Machine-learning estimates, not calculations

Q: What does ML-predicted r2SCAN+rVV10 give for an orthorhombic Sr2Nb2O7(010)/orthorhombic SrHfO3(010) stack?
A: The work of separation is 1.26 J/m².

Q: What does ML-predicted r2SCAN+rVV10 give for I4/mcm CoSn2(110) on I4/mmm Pt2Si(101)?
A: The work of separation is 2.05 J/m².